Machine-learning estimates, not calculations

Crystal & Method & Remark & Work of separation [J/m²] \\
\hline
Fm-3m ScSb(100) on P42/nmc ZrO2(001) & estimated r2SCAN+rVV10 & this method failed a lab check: work of separation & 0.92 \\
P63mc CdS(10-10) on Amm2 BaTiO3(100) & estimated r2SCAN+rVV10 & - & 0.73 \\
In (101) (I4/mmm)/Ga2AsP (001) (P-4m2) [zincblende (100)] stack & estimated r2SCAN+rVV10 & this method failed a lab check: work of separation & 1.13 \\
P4/mmm FePd(101) on Aea2 Si2CN4(100) & estimated r2SCAN+rVV10 & this method failed a lab check: work of separation & 1.51 \\
W2B (101) (CuAl2 structure)–Ce (001) interface & estimated r2SCAN+rVV10 & this method has passed no lab check, and failed one on pairs that react & 3.88 \\
ErMg (110) (Pm-3m)/Sr2SnS4 (100) (Ama2) stack & estimated r2SCAN+rVV10 & this method failed a lab check: work of separation & 1.71 \\
Be (0001) (P63/mmc)/Pt2Ge (10-11) (P-62m) stack & estimated r2SCAN+rVV10 & - & 3.28 \\
TiIr3 (110) (Pm-3m)/PdCu3 (100) (Pm-3m) stack & estimated r2SCAN+rVV10 & - & 3.91 \\
In (101) (I4/mmm)/LaSF (101) (P4/nmm) stack & estimated r2SCAN+rVV10 & this method failed a lab check: work of separation & 0.57 \\
Pd13Te3 (100) (Fd-3m)/V3Si (100) (Pm-3n) stack & estimated r2SCAN+rVV10 & - & 4.47 \\
NaI (100) (Fm-3m)/HfGeO4 (001) (I41/a) stack & estimated r2SCAN+rVV10 & - & 0.26 \\
YCu5 (10-10) (P6/mmm)/ZnSiO3 (110) (C2/c) stack & estimated r2SCAN+rVV10 & this method failed a lab check: work of separation & 2.15 \\
P42/mnm IrO2(101) on Pm-3m ZrIr3(100) & estimated r2SCAN+rVV10 & - & 4.37 \\
Cmcm Pd3Te2(021) on Fm-3m CaF2(111) & estimated r2SCAN+rVV10 & this method failed a lab check: work of separation & 0.39 \\
TaB2 (0001) (P6/mmm)/VIr3 (110) (Pm-3m) stack & estimated r2SCAN+rVV10 & - & 6.49 \\
Bi2O3 (−101) (bismite structure)–Hf (0001) interface & estimated r2SCAN+rVV10 & this method failed a lab check: a work of adhesion's change between two substrates & 3.01 \\
Cr3C2 (001) (Pnma)/HfO2 (001) (P42/nmc) stack & estimated r2SCAN+rVV10 & this method failed a lab check: work of separation & 2.04 \\
PdCoO2 (0001) (R-3m)/CaCO3 (10-11) (R-3c) stack & estimated r2SCAN+rVV10 & this method failed a lab check: work of separation & 1.1 \\
B6As (0001) (R-3m)/TiO2 (101) (I41/amd) stack & estimated r2SCAN+rVV10 & - & 2.29 \\
Fm-3m Pt(111) on I4/mcm CuAl2(211) & estimated r2SCAN+rVV10 & - & 4.57 \\
Ti3O (10-10) (P-31c)/Fe3C (110) (Pnma) stack & estimated r2SCAN+rVV10 & - & 3.52 \\
CoSi2 (111) (fluorite structure)–Hf (0001) interface & estimated r2SCAN+rVV10 & this method has passed no lab check, and failed one on pairs that react & 4.18 \\
SrCl2 (111) (Fm-3m)/CaCO3 (0001) (R-3c) stack & estimated r2SCAN+rVV10 & - & 0.78 \\
RuAl2 (001) (Fddd)/ThO2 (111) (Fm-3m) stack & estimated r2SCAN+rVV10 & - & 1.03 \\
Pt (110) (Fm-3m)/CuS2 (110) (Pa-3) stack & estimated r2SCAN+rVV10 & - & 2.55 \\
MoO2 (101) (P42/mnm)/Co2MnSi (110) (Fm-3m) stack & estimated r2SCAN+rVV10 & - & 2.1 \\
Fm-3m ThN(111) on Pbcn Mo2C(101) & estimated r2SCAN+rVV10 & - & 3.8 \\
Au (111) (Fm-3m)/PdAs2 (110) (Pa-3) stack & estimated r2SCAN+rVV10 & - & 1.71 \\
YTaO4 (010) (M′-fergusonite structure)–Mo (110) interface & estimated r2SCAN+rVV10 & this method failed a lab check: a work of adhesion's change between two substrates & 1.44 \\
Na (110) (Im-3m)/NaCl (110) (Fm-3m) stack & estimated r2SCAN+rVV10 & this method failed a lab check: work of separation & 0.25 \\
InGaAs2 (112) (P-4m2) [zincblende (110)]/CuGaS2 (101) (I-42d) stack & estimated r2SCAN+rVV10 & - & 0.77 \\
I4/mmm RbAgO(101) on P63mc ZnO(11-20) & estimated r2SCAN+rVV10 & - & 0.81 \\